ML-DFT-r2SCAN gives RhPb on GaN(0001) an interfacial energy of 1.51 J m-2.